compound & space group & functional & remark & predicted blueshift of the absorption onset from the bandgap [eV] \\
\hline
Hf11O14 & P-1 & ML-r2SCAN+U shifted to the HSE06 gap & - & 0.23 \\
SrLaAuTe2Se & Cmcm & ML-r2SCAN+rVV10 shifted to the HSE06 gap & - & 0.35 \\
Ni2Zr7O16 & I41/amd & ML-r2SCAN+U shifted to the HSE06 gap & - & 0.47 \\
AgRu(SeO4)2 & P-1 & ML-r2SCAN shifted to the HSE06 gap & - & 0.08 \\
Bi3PSe3 & P21/m & ML-r2SCAN+rVV10 shifted to the HSE06 gap & - & 0.12 \\
CsNpNbO6 & Imma & ML-r2SCAN shifted to the HSE06 gap & - & 0.52 \\
ZnCr2Te4 & Fd-3m & ML-r2SCAN shifted to the HSE06 gap & - & 0.73 \\
K3InCl4 & Cmmm & ML-r2SCAN+rVV10 shifted to the HSE06 gap & - & 0.07 \\
Be2AlSbO6 & Fm-3m & ML-r2SCAN shifted to the HSE06 gap & - & 0.37 \\
LiPaBr6 & C2/m & ML-r2SCAN+rVV10 shifted to the HSE06 gap & - & 0.23 \\
CsAgTl2Cl4 & P2/m & ML-r2SCAN+rVV10 shifted to the HSE06 gap & - & 0.41 \\
Tl2SnS3 & Pnma & ML-r2SCAN+rVV10 shifted to the HSE06 gap & - & 0.33 \\
LiCaMnF6 & C2/c & ML-r2SCAN+U shifted to the HSE06 gap & - & 0.18 \\
AgAl5Te8 & C2 & ML-r2SCAN+rVV10 shifted to the HSE06 gap & - & 0.54 \\
TlNaScTeS2 & Cmcm & ML-r2SCAN shifted to the HSE06 gap & - & 0.55 \\
LiMg2AsI2 & P-3m1 & ML-r2SCAN+rVV10 shifted to the HSE06 gap & - & 0.58 \\
BaGa2Co2SnO8 & Pc & ML-r2SCAN+U shifted to the HSE06 gap & - & 0.64 \\
TlUCl6 & C2/m & ML-r2SCAN+rVV10 shifted to the HSE06 gap & - & 0.71 \\
Cs2ReI2F4 & P21/m & ML-r2SCAN+rVV10 shifted to the HSE06 gap & - & 0.18 \\
Cs2LiRhBr6 & P-3m1 & ML-r2SCAN+rVV10 shifted to the HSE06 gap & - & 0.22 \\
Ca3Y2WO9 & P-3m1 & ML-r2SCAN shifted to the HSE06 gap & - & 0.29 \\
Ag2ScRuO5 & I-42m & ML-r2SCAN shifted to the HSE06 gap & - & 0.15 \\
KEr2Cu3Se5 & Cmcm & ML-r2SCAN shifted to the HSE06 gap & 4f levels left out & 0.35 \\
C6H4CdNO5P & P21/c & ML-r2SCAN+rVV10 shifted to the HSE06 gap & - & 0.08 \\